{"compound": "AlSb/In0.6875Ga0.3125As0.25P0.75 on In0.375Ga0.625As(001)", "method": "ML-HSE06+SOC", "remark": "this method failed a lab check", "VBM of AlSb relative to In₀.₆₈₇₅Ga₀.₃₁₂₅As₀.₂₅P₀.₇₅ [eV]": 0.83}
{"compound": "GaAs/InAs on GaAs(001)", "method": "ML-HSE06+SOC", "remark": "this method failed a lab check", "VBM of GaAs relative to InAs [eV]": -0.35}
{"compound": "Al0.75Ga0.25As/In0.375Al0.5Ga0.125As on GaAs(001)", "method": "ML-HSE06+SOC", "remark": "this method failed a lab check", "VBM of Al₀.₇₅Ga₀.₂₅As relative to In₀.₃₇₅Al₀.₅Ga₀.₁₂₅As [eV]": -0.28}
{"compound": "AlPSb (Sb fraction 0.625)/Hg₀.₅₆₂₅Cd₀.₄₃₇₅Se₀.₉₃₇₅Te₀.₀₆₂₅ on InP(001)", "method": "ML-HSE06+SOC", "remark": "this method failed a lab check", "VBM of AlP₀.₃₇₅Sb₀.₆₂₅ relative to Hg₀.₅₆₂₅Cd₀.₄₃₇₅Se₀.₉₃₇₅Te₀.₀₆₂₅ [eV]": 0.28}
{"compound": "Al₀.₁₂₅Ga₀.₈₇₅As₀.₆₂₅P₀.₃₇₅/AlGaAs (Al fraction 0.25) on GaAs₀.₈₇₅Sb₀.₁₂₅(001)", "method": "ML-HSE06+SOC", "remark": "this method failed a lab check", "VBM of Al₀.₁₂₅Ga₀.₈₇₅As₀.₆₂₅P₀.₃₇₅ relative to Al₀.₂₅Ga₀.₇₅As [eV]": 0.00}
{"compound": "GaAsSb (Sb fraction 0.6875)/Hg₀.₁₈₇₅Zn₀.₅Mg₀.₃₁₂₅S₀.₁₈₇₅Te₀.₈₁₂₅ on InP₀.₆₈₇₅Sb₀.₃₁₂₅(001)", "method": "ML-HSE06+SOC", "remark": "this method failed a lab check", "VBM of GaAs₀.₃₁₂₅Sb₀.₆₈₇₅ relative to Hg₀.₁₈₇₅Zn₀.₅Mg₀.₃₁₂₅S₀.₁₈₇₅Te₀.₈₁₂₅ [eV]": 0.80}
{"compound": "AlGaSb (Al fraction 0.4375)/In₀.₆₂₅Al₀.₁₈₇₅Ga₀.₁₈₇₅As₀.₇₅Sb₀.₂₅ on InP(001)", "method": "ML-HSE06+SOC", "remark": "this method failed a lab check", "VBM of Al₀.₄₃₇₅Ga₀.₅₆₂₅Sb relative to In₀.₆₂₅Al₀.₁₈₇₅Ga₀.₁₈₇₅As₀.₇₅Sb₀.₂₅ [eV]": 0.42}
{"compound": "InAsSb (Sb fraction 0.0625)/In₀.₅₆₂₅Al₀.₄₃₇₅As₀.₅₆₂₅Sb₀.₄₃₇₅ on InAs(110)", "method": "ML-HSE06+SOC", "remark": "this method failed a lab check", "VBM of InAs₀.₉₃₇₅Sb₀.₀₆₂₅ relative to In₀.₅₆₂₅Al₀.₄₃₇₅As₀.₅₆₂₅Sb₀.₄₃₇₅ [eV]": -0.07}